Surrogate-model predictions

With ML-estimated r2SCAN, we obtain for the +3 state of interstitially diffusing Sb in rhombohedral YOF an activation energy for migration of 2.22 eV.

Calculations on the 1NN complex of Sn at a site normally held by Ge with the N_O substitutional defect in quartz-type GeO2 with ML-estimated HSE06 yield an equilibrium binding energy at the host's own trapped hole's level of 0.73 eV.

With ML-HSE06, we obtain for a Cl atom at an interstitial site paired with an extra, interstitial Ga atom in wurtzite GaN a charge-conserving binding energy for Cl_i(+1) + Ga_i(+2) → Cl_i–Ga_i(+3) of 0.23 eV.

With ML-estimated r2SCAN, we obtain for P migration by the interstitial mechanism in CdTe (F-43m) (zinc-blende, charge +1) a migration barrier of 0.58 eV.

Calculations on the first-neighbour pair formed by interstitial Cl and a single Al atom replacing C in 3C-SiC with estimated HSE06 yield a charge-neutral pair binding energy of 2.24 eV.

Calculations on a Fe atom occupying an Al site paired with P substituting for N in wurtzite AlN with estimated HSE06 yield a defect-pair binding energy for Fe_Al(0) + P_N(+1) → Fe_Al–P_N(+1) of 1.07 eV.

With ML-predicted HSE06, we obtain for interstitial Cr next to interstitial Fe in diamond cubic Si (remark: shallow levels aren't counted) a transition level below conduction band (+1/0) of 0.11 eV.

With ML-HSE06, we obtain for substitutional Re on the Hf sublattice next to a H_i interstitial in monoclinic HfO2 (remark: shallow levels aren't counted) a -2/-3 level relative to the VBM of 5.53 eV.

Calculations on a Be atom occupying a Si site next to S on the O site in α-quartz SiO2 with estimated HSE06 yield a binding energy of the pair in charge state -2 of 0.7 eV.

Calculations on a Na atom occupying a Zn site next to substitutional Te on the S sublattice in zinc-blende ZnS (F-43m) with ML-HSE06 yield a charge-neutral pair binding energy of 0.96 eV.

Calculations on the Ga_Zn-S_Se pair in zinc-blende ZnSe (F-43m) with surrogate HSE06 (remark: shallow levels aren't counted) yield a +1/-1 ionization level above the VBM of 2.37 eV.

With estimated HSE06, we obtain for a complex of a F_O substitution and substitutional Ge on the Al sublattice in theta-Al2O3 (C2/m) a charge-conserving binding energy for F_O(-1) + Ge_Al(-1) → F_O–Ge_Al(-2) of 1.29 eV.